Surrogate-model predictions

Q: What does ML-HSE06 give for P at a site normally held by C adjacent to one Ni atom in an interstitial position in 3C-SiC?
A: The charge-neutral pair binding energy is 0.12 eV.

Q: What does ML-predicted HSE06 give for the Cr_i defect with the H interstitial as its nearest neighbour in α-SnO (P4/nmm)?
A: The neutral binding energy is 0.54 eV.